At the ML-r2SCAN with hybrid band edges level, the amorphous Sr₀.₆Ta₀.₄O₁.₆/Si interface (remark: a learned potential made the glass; this method failed a lab check) shows an electron barrier of 1.33 eV.